Estimates, from a fitted model

# ML-estimated static relative permittivity; ML-estimated bulk modulus [gigapascals]
Cs2ZnRuO4 11 51
Al2Cr3O12 6.9 41.8
Sr2ZrO4 26 125
LaTiVO6 22 108
Li6Te6Se2O25 (C2) 9 51
EuHfTaO6 25 160
HMnBrO 8 33.2
Ba2YbCe0.018Ta0.6Nb0.4S6.036 29 63